Neural-network predictions for materials that may not exist (not simulated directly)

Q: What does ML-r2SCAN+rVV10 give for a-Hf-Sc-O-N (cation ratio Hf:Sc = 61:39, N/(N+O) = 0.2) (remark: a learned potential made the glass)?
A: The formation energy per atom is -3.33 eV atom⁻¹.

Task: estimate the ML-r2SCAN+rVV10 result for amorphous Hf60Al17Zr16Si7 oxynitride with 50% N (remark: a learned potential made the glass).
Answer: formation energy per atom -2.56 eV atom⁻¹

Q: What does ML-r2SCAN+rVV10 give for a-Ga–As–Te (5 at.% Ga, 19 at.% As and 76 at.% Te) (remark: a learned potential made the glass)?
A: The formation energy per atom is 0.07 eV atom⁻¹.

Q: What does ML-r2SCAN+rVV10 give for a-As–S (33 at.% As and 67 at.% S) (remark: a learned potential made the glass)?
A: The formation energy per atom is -0.03 eV atom⁻¹.